Estimates, from a fitted model

ML-estimated band gap [eV]:
Cr0.9Ir0.1Si2: 0.39
erbium niobate: 4.95
Mo2CF8: 2.57
K2Fe2P2O7: 3.05
BaEu2V2O8: 1.92
Ba2NiSeO6: 3.24
CuInSO: 1.45
Tl2Bi3Se7I: 0.81
Hg3SbS4Br: 2.27
Al0.96B0.04N: 5.98
KGdSiS4: 3.72
Na0.76K0.24Ag2PS4: 2.88
triclinic As0.1P0.9H6AuC2S2O2 (P-1, #2): 2.61
HgSeCH4N: 2.90
Fd-3m Ba(ScS2)2: 2.36
Cs2Ni3S4O16: 4.34
SnH5P2I3O: 2.24
K3Fe2Hg6Cl19: 2.97
monoclinic Cs4Bi2PdCl12 (C2/m, #12): 1.85
LiMgP0.8V0.2O4: 3.88
Rb6TePt3I22: 1.22
tetragonal Sb2Zn (I4_122, #98): 0.63
SmSr2InS5: 2.81
AgRhSe2: 0.52
Fe4N2Br3: 1.91
Mg0.3Mn0.7GeN2: 2.70
InSb(AsS3)2: 1.79
hexagonal K3Nb3(NO6)2 (P-62m, #189): 3.21
SmFe(SbO4)2: 2.40
ScTl0.92K0.08Te2: 0.66
Im-3 MnCu3Ti4O12: 1.55
CsHoHgS3: 3.11